A fitted model's guesses for materials that may not exist (not first-principles results).

Crystal, Symmetry, Functional, Remark, Result
S12 Se8 Ti19, Cmmm, ML-r2SCAN+rVV10, -, plasma frequency 1.95 eV
amorphous Ge46Ga7Te47, -, ML-r2SCAN+rVV10, a learned potential made the glass, Young's modulus 33.0 GPa